Surrogate-model predictions

Within estimated r2SCAN+rVV10, V2AlC (0001) [P63/mmc]/Ba2ZnO3 (010) [C2/c] (remark: this method failed a lab check: work of separation) is found to have a work of separation of 1.17 J/m2.

HfPdSn (110) [F-43m]/GdScO3 (100) [Pnma] was studied in estimated r2SCAN+rVV10, where its work of separation equals 1.81 J/m2.

BaPd (010) [Cmcm]/ScPt3 (100) [Pm-3m] was studied in estimated r2SCAN+rVV10, where its work of separation equals 2.07 J/m2.

Within estimated r2SCAN+rVV10, BaTiO3 (100) [P4mm]/CsAu (110) [Pm-3m] is found to have a work of separation of 0.78 J/m2.